A fitted model's guesses (not simulated directly):

ML-r2SCAN meta-GGA predicts that Mo₂NaNdS₆ (Pmc2₁) (300 K) has a phonon frequency below which 50% of the heat is carried of 48.0 1/cm.